Estimates, from a fitted model

ML-estimated highest phonon frequency [cm⁻¹]:
LiCu₀.₀₅Ag₀.₉₅C₂ = 2010
Co₁₅Ir₂₆ = 218
K₂NaGa₀.₉₈Ce₀.₀₂F₆ = 553
LaTeI = 156
CsRb2ScF6 (I4/m) = 494
SrPO₃ = 1095
LaMn₂As₂ = 234
Mg0.22Zn0.78O = 593